Formula, Space group, Functional, "Optical dielectric constant (real part, 633 nm)"
rhombohedral Ca₃La₃Pt₄, "R3̄, no. 148", ML-r2SCAN+rVV10, -4.9
orthorhombic Ca₂Ru₃Sc₄, "Fmmm, no. 69", ML-DFT (r2SCAN), 1.5
orthorhombic Ca₃Ti, "Fmmm, no. 69", ML-r2SCAN+rVV10, -8.7
hexagonal Ba₃NaRu₂S₉, "P6₃/mmc, no. 194", ML-DFT (r2SCAN), 7.8
NaBa4Cd3, Pmmm, ML-DFT (r2SCAN), -4.2
tetragonal AgHf₈Zn₃, "P4/mmm, no. 123", ML-DFT (r2SCAN), 6.7
tetragonal Ga₄₀La₇PtSr₃₂, "P4/mmm, no. 123", ML-DFT (r2SCAN), -3.0
Sc3Mg3Zn2, R3m, ML-DFT (r2SCAN), -2.9
orthorhombic CaMgNi₄Zn₂, "Pmm2, no. 25", ML-DFT (r2SCAN), -7.9
BaAu10Sn, Pmmm, ML-DFT (r2SCAN), -7.7
hexagonal Ni₆RhSc, "P6̄m2, no. 187", ML-DFT (r2SCAN), -7.2
monoclinic AuGa₈Rh₂, "C2/m, no. 12", ML-DFT (r2SCAN), -3.0
monoclinic Al₃Hf₄Te₅Ti₄, "Cm, no. 8", ML-DFT (r2SCAN), 5.6
orthorhombic O₇PdTa₂, "Cmmm, no. 65", ML-r2SCAN+rVV10, 9.1
cubic In₂PdSc, "Fm3̄m, no. 225", ML-DFT (r2SCAN), -3.6
hexagonal BCu₂Ir₃Mg₃, "P6̄2m, no. 189", ML-DFT (r2SCAN), 1.6